Surrogate-model predictions

* MoO₂(101) (P4₂/mnm) on ZrIr₃(110) (Pm-3m): ML-estimated r2SCAN+rVV10 work of separation (WoS) 3.2 J/m2
* YSe(100) (Fm-3m) on Cs₂HgO₂(001) (I4/mmm): ML-estimated r2SCAN+rVV10 (remark: this method failed a lab check: work of separation) work of separation (WoS) 0.3 J/m2
* VN(100) (Fm-3m) on BeO₂H₂(011) (P2₁2₁2₁): ML-estimated r2SCAN+rVV10 (remark: this method failed a lab check: work of separation) work of separation (WoS) 0.5 J/m2
* FeNi₃(100) (Pm-3m) on Y₂BiO₂(101) (I4/mmm): ML-estimated r2SCAN+rVV10 work of separation (WoS) 1.8 J/m2
* Hf₃Te₂(001) (I4/mmm) on NdSb(100) (Fm-3m): ML-estimated r2SCAN+rVV10 work of separation (WoS) 0.4 J/m2
* I4/mcm Mo5Si3(100) on P212121 ZnO2H2(101): ML-estimated r2SCAN+rVV10 (remark: this method failed a lab check: work of separation) work of separation (WoS) 1.6 J/m2
* VB(010) (Cmcm) on Nb₃Sn(110) (Pm-3n): ML-estimated r2SCAN+rVV10 work of separation (WoS) 5.2 J/m2